Properties predicted by machine learning for materials that may not exist

Compound & Symmetry & System & Method & Remark & Result \\
\hline
Pt(111) on LiGaO2(010) (β-NaFeO2 structure) & - & - & ML-r2SCAN+rVV10 with HSE06 band edges & - & electron barrier 2.18 eV \\
Si0.6875Ge0.3125/MgS0.9375Se0.0625 on ZnSe(001) & - & - & ML-HSE06+SOC & this method failed a lab check & electron barrier from the first layer into the second 0.67 eV \\
Au(001) coating on Ta$_{3}$N$_{5}$(110) & - & - & ML-r2SCAN+rVV10 & this method failed a lab check & work of separation 1.17 J/m² \\
InGaAs (In content 68.75%)/In$_{0.125}$Al$_{0.75}$Ga$_{0.125}$As$_{0.4375}$Sb$_{0.5625}$ grown on InP(001) & - & - & ML-HSE06+SOC & this method failed a lab check & electron barrier from the first layer into the second 1.10 eV \\
(010)-oriented ScMg$_{2}$In$_{3}$ surface & #65 & - & ML-PBEsol & - & surface energy 0.82 J/m² \\
(010)-oriented BaZnSiS$_{4}$ surface & #40 & from the bulk band edges & ML-HSE06 & - & ionization potential 5.60 eV \\
Sc$_{2}$Pt in contact with 6H-SiC(0001) & - & - & ML-r2SCAN with HSE06 band edges & this method failed a lab check & electron barrier 0.91 eV \\
P-3m1 PtS2(0001) on Fm-3m Mg2Si(111) & - & - & ML-r2SCAN+rVV10 with HSE06 band edges & - & valence offset (film less substrate) -0.60 eV \\
(201)-oriented pyrite-type rhodium ditelluride surface & - & - & ML-r2SCAN+rVV10 & - & surface energy 0.79 J/m² \\
CuAlS$_{2}$(110) [I$\bar{4}$2d] on top of KHgF$_{3}$(110) [Pm$\bar{3}$m] & - & - & ML-r2SCAN+rVV10 with HSE06 band edges & - & valence offset (film less substrate) 1.15 eV \\
a-Si-Ca-O-N (cation ratio Si:Ca = 75:25, N/(N+O) = 0.14) & - & - & ML-r2SCAN+rVV10 & a learned potential made the glass & density 2.62 g/cm³ \\
a-Zr$_{0.4}$Si$_{0.3}$La$_{0.22}$Al$_{0.08}$O$_{x}$ & - & - & ML-r2SCAN with HSE06's shift & a learned potential made the glass; this method failed a lab check & predicted Tauc gap 5.56 eV \\
a-PbScMgO$_{x}$ (Pb:Sc:Mg = 88:8:4) & - & - & ML-r2SCAN with HSE06's shift & a learned potential made the glass; this method failed a lab check & predicted Tauc gap 2.63 eV \\
HfSiO$_{4}$/Tl$_{3}$V interface & - & - & ML-r2SCAN & a learned potential made the glass & unrelaxed work of separation 0.32 J/m² \\
Hf2Nb2Mn & I4/mmm & - & ML-PBEsol & - & shear modulus 51 GPa \\
Co$_{3}$As$_{3}$S$_{8}$O$_{4}$ & #62 & - & ML-r2SCAN+U & without LO-TO splitting & highest zone-center phonon frequency 870 cm⁻¹ \\
amorphous Mg59Si26Ta15 oxide & - & - & ML-r2SCAN & a learned potential made the glass & predicted gap with tail states 4.11 eV \\
Fd-3m Ge(100) on Fm-3m NiO(100) & - & - & ML-r2SCAN+rVV10 with HSE06 band edges & - & valence offset (film less substrate) 1.90 eV \\
Na(110) [Im$\bar{3}$m] on a CaO$_{2}$H$_{2}$(0001) [P$\bar{3}$m1] substrate & - & - & ML-r2SCAN+rVV10 with HSE06 band edges & this method failed a lab check & electron barrier 1.34 eV \\
CaYCu2O5 & P-1 & - & ML-r2SCAN & - & formation energy -2.16 eV per atom \\
SrGaRu$_{2}$Si$_{2}$ & #99 & - & ML-r2SCAN & - & bulk modulus 72 GPa \\
potassium aluminum tungstate & #164 & W self-interstitial ($\mathrm{W_{i}}$) & ML-r2SCAN+rVV10 with HSE06 band edges & further charges may be stable & transition level above valence band (+1/0) 4.49 eV \\
GaN/Hf$_{0.9}$Ca$_{0.1}$O$_{1.9}$ interface & - & - & ML-r2SCAN with hybrid band edges & a learned potential made the glass; this method failed a lab check & electron barrier 1.93 eV \\
I4/mcm CoSn2(100) on Fm-3m BaO(100) & - & - & ML-r2SCAN+rVV10 with HSE06 band edges & this method failed a lab check & electron barrier 1.02 eV \\